# Predictions of a model fitted to DFT (not calculations)

At the ML-DFT (r2SCAN) level, glassy niobium aluminum indium oxide (Nb0.5Al0.25In0.25O2) (remark: a learned potential made the glass) shows a static dielectric constant of 16.9.

According to ML-DFT (r2SCAN), BaGa2GeS6 in P1, #1 (at a temperature of 300 K) has a monoisotopic lattice thermal conductivity of 0.95 W/m·K.

At the ML-DFT (r2SCAN) level, Sr2Mg7Si3N14 in P-4m2, #115 shows a ΔEf of -0.95 eV atom⁻¹.

At the ML-r2SCAN+D3 level, glassy Ge-Se-Te-Ga (36 at.% Se, 14 at.% Te and 8 at.% Ga, balance Ge) (remark: a learned potential made the glass) shows a ΔEf of -0.13 eV atom⁻¹.

According to ML-DFT (r2SCAN), the B1 NaI (100) surface has an IP of 6.22 eV.

At the ML-DFT (r2SCAN) level, a pair of Pd_Ge and Ge_Pd antisite defects in YPd2GeSi in P4/nmm, #129 (charge: 0) shows a formation energy of a close antisite pair of 1.03 eV.

According to ML-DFT (r2SCAN), Mg3NiGa3 in R32, #155 has a ΔEf of -0.22 eV atom⁻¹.

At the ML-r2SCAN+rVV10 level, the (100) surface of Sm2O3 in C2/m (remark: 4f levels left out) shows an IP of 5.54 eV.